# Approximate values from a learned model for materials that may not exist

Calculations on Na6ThMoPb2O10 in P21/c, #14 with an ML model of an optimally tuned hybrid with spin-orbit coupling yield a predicted bandgap energy of 2.99 eV.
Calculations on Cu2MgTe3 in P21/m with ML-r2SCAN+rVV10 yield a plasma energy ħω_p of 3.37 eV.
Calculations on the c-BN(001)–YGe interface with ML-r2SCAN with HSE06 band edges (remark: this method failed a lab check) yield an n-type Schottky barrier height of 3.46 eV.
With ML-r2SCAN+U, we obtain for Mg10TcAs2O17 in P-1 a hole mass of 17.4 m₀.
With ML-r2SCAN+U and HSE06, we obtain for LaMn3Fe4O12 in Im-3, #204 an electronic dielectric constant of 5.97.
With ML-r2SCAN meta-GGA, we obtain for amorphous 84.4SiO2–8.1Al2O3–7.5Ta2O5 (mol%) (remark: a learned potential made the glass) a formation energy of -2.93 eV per atom.
With ML-r2SCAN+rVV10, we obtain for amorphous Sn42Ga36Al17Zr5 oxide (remark: a learned potential made the glass) a formation energy of -2.14 eV per atom.
With ML-r2SCAN+rVV10, we obtain for the lanthanum oxyorthosilicate (−101)/cobalt aluminide (110) interface (remark: this method failed a lab check) a work of separation (WoS) of 1.09 J/m^2.